Machine-learning estimates, not calculations

Li (110) (Im$\bar{3}$m) covered by CaTi$_{2}$O$_{4}$ (021) (Cmcm)
functional: estimated r2SCAN+rVV10
work of separation: 2.15 J/m²

MgF$_{2}$ (110) (P4$_{2}$/mnm) covered by Sn (110) (I4$_{1}$/amd)
functional: estimated r2SCAN+rVV10
remark: this method failed a lab check: work of separation
work of separation: 0.38 J/m²